Machine-learning estimates for real and hypothetical materials (not calculations):

* La$_5$O$_{12}$W$_2$ [No. 1]: ML-r2SCAN+U (remark: without LO-TO splitting) highest Γ-point phonon frequency 747 cm-1
* Cs$_2$Pt$_3$Se$_4$ [No. 69]: ML-r2SCAN+rVV10 (remark: without LO-TO splitting) highest Γ-point phonon frequency 245 cm-1